Machine-learning estimates, not calculations

R32 Ni3Se2(10-11) on Fm-3m Pb(110) by ML-r2SCAN+rVV10 => work per unit area to separate the interface into two free surfaces 0.94 J/m2